| crystal | symmetry | case | method | remark | result |
|---|---|---|---|---|---|
| crystalline WAlN2 on amorphous ZrO2 with 7 O/nm² between them | - | - | ML-r2SCAN | a learned potential made the glass | rigid work of separation 4.8 J m-2 |
| MgRuGe2 | Cmcm | - | ML-r2SCAN | - | unscreened plasma frequency 2.9 eV |
| β-AlIn₀.₂₅Ga₀.₇₅O₃/β-AlGaO₃ grown on β-Al₀.₅Ga₁.₅O₃(010) | - | - | an ML model of a dielectric-dependent hybrid + SOC | this method failed a lab check | hole barrier from β-AlIn₀.₂₅Ga₀.₇₅O₃ into β-AlGaO₃ -0.1 eV |
| Cd1 Se1 Te4 Zn4 | Imm2 | Li_Zn | ML-HSE06 | further charges may be stable | ε(0/-) − E_v 0.0 eV |